Crystal; Space group; Case; Method; Remark; Result
BaNb₂O₄; C222₁, orthorhombic; -; ML-r²SCAN+U; -; elastic constant (C11) 294 GPa
Ba2CaAl2As4; C2/m; Si on Al's site; ML-r²SCAN+rVV10 with HSE06 band edges; further charges may be stable; transition level below conduction band (+1/0) 0.00 eV
Ca₂YbHo₃Ge₂C₂; I4/mmm, tetragonal; -; ML-DFT (r2SCAN); -; elastic constant (C12) 30 GPa
Sc₅ZnGa₆; Immm, orthorhombic; -; ML-DFT (r2SCAN); -; colour CIELAB (L*) 80.0
La₄TlTe₅AuS; P2/m, monoclinic; -; ML-r²SCAN+rVV10; -; predicted band gap with spin-orbit coupling 0.64 eV
Rb₃VO₄; P2₁3, cubic; -; ML-DFT (r2SCAN); -; density 3.73 g/cm³
K₂AgPdO₄; Amm2, orthorhombic; -; ML-r²SCAN shifted to the HSE06 gap; -; refractive index at 589 nm (along c) 2.07
SnO(001)/MnO₂(110) junction; -; -; ML-r²SCAN+rVV10; -; interface dipole -3.12 eV